Estimated by a model fitted to DFT

With surrogate HSE06 hybrid DFT, we obtain for Sc<sub>Hf</sub>-Na<sub>Hf</sub> in monoclinic ordered Hf<sub>0.5</sub>Zr<sub>0.5</sub>O<sub>2</sub> in No. 7 (an ordered alloy) (remark: shallow levels aren't counted) a (-1/-2) CTL below the CBM of 4.25 eV.
Calculations on Hf on C's site next to interstitial Cu in C in Fd-3m with ML-HSE06 hybrid DFT (remark: shallow levels aren't counted) yield a (+1/0) CTL below the CBM of 1.99 eV.